Estimated by a model fitted to DFT

## orthorhombic YBO3(100) deposited on trigonal CaMg2N2(10-11)
estimated r2SCAN+rVV10 results
work of separation: 1.31 J/m²

## tetragonal TaP(103) deposited on orthorhombic TiSi(110)
estimated r2SCAN+rVV10 results
work of separation: 2.55 J/m²

## P6/mmm La10Si8O3(10-10) on P4/mmm FePt(101)
estimated r2SCAN+rVV10 results
work of separation: 2.82 J/m²

## tetragonal CaHI(001) deposited on orthorhombic Sb2S3(101)
estimated r2SCAN+rVV10 results
work of separation: 0.17 J/m²

## tetragonal YB4(100) deposited on cubic Pt(110)
estimated r2SCAN+rVV10 results
work of separation: 4.61 J/m²

## orthorhombic TiB(210) deposited on hexagonal NbN(10-10)
estimated r2SCAN+rVV10 results
work of separation: 3.22 J/m²

## monoclinic BaO2H2(001) deposited on trigonal Er2O2Se(0001)
estimated r2SCAN+rVV10 results
work of separation: 0.93 J/m²

## cubic Ag(100) deposited on cubic Co2MnSi(110)
estimated r2SCAN+rVV10 results
work of separation: 2.6 J/m²

## Pmmn Cu3Sn(100) on P21/c MoO2(010)
estimated r2SCAN+rVV10 results
work of separation: 0.96 J/m²

## tetragonal Pa(101) deposited on hexagonal WC(10-10)
estimated r2SCAN+rVV10 results
work of separation: 5.05 J/m²

## tetragonal CoPt(001) deposited on cubic TiIr3(111)
estimated r2SCAN+rVV10 results
work of separation: 4.87 J/m²

## hexagonal Tb(0001) deposited on tetragonal CoPt(001)
estimated r2SCAN+rVV10 results
work of separation: 4.85 J/m²

## cubic RuAl(110) deposited on cubic NbRh3(100)
estimated r2SCAN+rVV10 results
work of separation: 4.95 J/m²

## cubic YRh2(111) deposited on trigonal V6C5(0001)
estimated r2SCAN+rVV10 results
work of separation: 4.34 J/m²

## cubic TmTl(110) deposited on orthorhombic ScAlO3(001)
estimated r2SCAN+rVV10 results
remark: this method failed a lab check: work of separation
work of separation: 2 J/m²

## tetragonal CuAlTe2(110) deposited on rhombohedral RbNdS2(10-14)
estimated r2SCAN+rVV10 results
work of separation: 0.45 J/m²